A fitted model's guesses for known or invented materials (not calculations).

With ML-r2SCAN+rVV10 with HSE06 band edges, we obtain for 1L PbI2 supported on AuAl2(111) (remark: this method failed a lab check) a Φ_Bn of -0.15 eV.
With ML-r2SCAN+U, we obtain for a neutral vacancy on the La sublattice in CaLaMnVO6 in Pc (under lanthanum-rich conditions) a defect formation enthalpy ΔH_f of 8.65 eV.
Calculations on SnO2-ZrO2-WO3 glass (molar ratio 63:27:10) with ML-r2SCAN (remark: a learned potential made the glass) yield a static dielectric constant ε_0 of 16.2.
Calculations on HfO2-SnO2-Ga2O3-GeO2 glass (molar ratio 73.4:16:6.4:4.3) with ML-r2SCAN+rVV10 (remark: a learned potential made the glass) yield a Young's modulus of 139 GPa.
Calculations on SrScZrIr2 in I-4m2 with ML-r2SCAN yield an E_f of -0.75 eV per atom.
With ML-r2SCAN, quasi-harmonic to first order, we obtain for Sc3NbC4 in R-3m an average linear CTE at 300 K (r2SCAN) of 7.3 ×10⁻⁶ K⁻¹.
With ML-r2SCAN with HSE06 band edges, we obtain for an In substitutional on Sn in tin niobate in C2/c (remark: further charges may be stable) an acceptor ionization energy (−/0) of 1.28 eV.
With an ML model of a dielectric-dependent hybrid + SOC, we obtain for the KTaO3–Ba0.5Pb0.5ZrO3 heterointerface (substrate: AgTa0.75Nb0.25O3(001)) (remark: this method failed a lab check) a band offset CBM(Ba0.5Pb0.5ZrO3) − CBM(KTaO3) of 1.13 eV.